Learned estimates of DFT results (not simulated directly)

[ML-r²SCAN+rVV10] Cd4BeTe5 (P3m1) (remark: without LO-TO splitting): highest phonon wavenumber at q = 0 (without LO–TO splitting) = 440 cm^-1
[ML-r2SCAN] Al2N21B6 (Fm-3m) (remark: without LO-TO splitting): highest phonon wavenumber at q = 0 (without LO–TO splitting) = 2327 cm^-1
[ML-r2SCAN] ErP3O9 (P2_1/m) (remark: without LO-TO splitting): highest phonon wavenumber at q = 0 (without LO–TO splitting) = 1343 cm^-1
[ML-r2SCAN] Mg4In2N (I4_1/amd) (remark: without LO-TO splitting): highest phonon wavenumber at q = 0 (without LO–TO splitting) = 481 cm^-1
[ML-r2SCAN] Pr2SiO4(CN2) (P-1) (remark: without LO-TO splitting): highest phonon wavenumber at q = 0 (without LO–TO splitting) = 2110 cm^-1
[ML-r2SCAN] CoGa2S (C2/m) (remark: without LO-TO splitting): highest phonon wavenumber at q = 0 (without LO–TO splitting) = 384 cm^-1
[ML-r²SCAN+U] Cr2(AsO4)3 (R-3c) (remark: without LO-TO splitting): highest phonon wavenumber at q = 0 (without LO–TO splitting) = 942 cm^-1
[ML-r²SCAN+rVV10] SrCa3Se4 (Cmmm) (remark: without LO-TO splitting): highest phonon wavenumber at q = 0 (without LO–TO splitting) = 234 cm^-1
[ML-r²SCAN+rVV10] SnI2 (R-3m) (remark: without LO-TO splitting): highest phonon wavenumber at q = 0 (without LO–TO splitting) = 128 cm^-1
[ML-PBE0] BaRaTa2O7 (Fd-3m) (remark: without LO-TO splitting): highest phonon wavenumber at q = 0 (without LO–TO splitting) = 878 cm^-1
[ML-r2SCAN] BeInAlTe4 (I-4) (remark: without LO-TO splitting): highest phonon wavenumber at q = 0 (without LO–TO splitting) = 439 cm^-1
[ML-r2SCAN] CaBi2Ta2O9 (C2/m) (remark: without LO-TO splitting): highest phonon wavenumber at q = 0 (without LO–TO splitting) = 887 cm^-1
[ML-r2SCAN] Er2O2(HfN2) (P6_3) (remark: without LO-TO splitting): highest phonon wavenumber at q = 0 (without LO–TO splitting) = 745 cm^-1
[ML-r2SCAN] B13Te2 (C2/m) (remark: without LO-TO splitting): highest phonon wavenumber at q = 0 (without LO–TO splitting) = 1152 cm^-1
[ML-r²SCAN+rVV10] SrIrCl6 (C2/c) (remark: without LO-TO splitting): highest phonon wavenumber at q = 0 (without LO–TO splitting) = 353 cm^-1
[ML-r²SCAN+rVV10] RaZrSe3 (P63cm) (remark: without LO-TO splitting): highest phonon wavenumber at q = 0 (without LO–TO splitting) = 263 cm^-1